ML estimates for known or invented materials (not first-principles results)

[ML-r²SCAN+rVV10 with HSE06 band edges] TaC (100)–1L-MoTe2 interface (remark: this method failed a lab check): Φ_Bn = 0.27 eV